Formula  Functional  Remark  Density [g/cm³]
Si11Te54Se35 glass (at.%)  ML-r2SCAN+rVV10  a learned potential made the glass  4.9
(GeO2)0.864(Al2O3)0.085(In2O3)0.051 glass  ML-r2SCAN+rVV10  a learned potential made the glass  4.0
(Ta2O5)0.609(SiO2)0.261(Nb2O5)0.13 glass  ML-r2SCAN+rVV10  a learned potential made the glass  6.2
Al0.43Hf0.33Bi0.24O1.27N0.26 glass  ML-r2SCAN+rVV10  a learned potential made the glass  7.1
Al0.54Si0.46O0.79N0.62 glass  ML-r2SCAN+rVV10  a learned potential made the glass  3.0
(Al2O3)0.432(WO3)0.4(Y2O3)0.168 glass  ML-r2SCAN+rVV10  a learned potential made the glass  4.9
(Al2O3)0.286(GeO2)0.496(In2O3)0.218 glass  ML-r2SCAN+rVV10  a learned potential made the glass  4.8
Hf<sub>0.84</sub>Sc<sub>0.16</sub>O<sub>0.202</sub>N<sub>1.145</sub> glass  ML-r2SCAN+rVV10  a learned potential made the glass  9.5
W0.87B0.13O2.22N0.39 glass  ML-r2SCAN+rVV10  a learned potential made the glass  5.9
W75Ir25 glass  ML-r²SCAN  a learned potential made the glass  16.6
Mg48Fe37La15 glass (at.%)  ML-r²SCAN  a learned potential made the glass  4.2
Ge14Si18Te68 glass (at.%)  ML-r2SCAN+rVV10  a learned potential made the glass  4.9
Si0.52Al0.28Y0.2O0.97N0.52 glass  ML-r2SCAN+rVV10  a learned potential made the glass  3.4
amorphous Si46Al35Ca19 oxynitride with 14% N  ML-r2SCAN+rVV10  a learned potential made the glass  2.8
In17Sb29Se54 glass (at.%)  ML-r2SCAN+rVV10  a learned potential made the glass  5.5
amorphous Ge20Te62Se18  ML-r2SCAN+rVV10  a learned potential made the glass  5.2
amorphous Ge36Sb26S20Se18  ML-r2SCAN+rVV10  a learned potential made the glass  4.8
amorphous Zr79Y15Fe6 oxide  ML-r2SCAN+rVV10  a learned potential made the glass  5.5
glassy HfO2-Ta2O5-Al2O3 (molar ratio 85.1:13.2:1.7)  ML-r2SCAN+rVV10  a learned potential made the glass  9.0
(SiO2)0.74(HfO2)0.219(B2O3)0.042 glass  ML-r2SCAN+rVV10  a learned potential made the glass  3.4
(SnO2)0.98(Al2O3)0.02 glass  ML-r2SCAN+rVV10  a learned potential made the glass  6.5
amorphous Sb84W16 oxide  ML-r2SCAN+rVV10  a learned potential made the glass  5.9
amorphous P18Se82  ML-r2SCAN+rVV10  a learned potential made the glass  3.9
amorphous Hf88Lu10Si2 oxynitride with 50% N  ML-r2SCAN+rVV10  a learned potential made the glass  10.0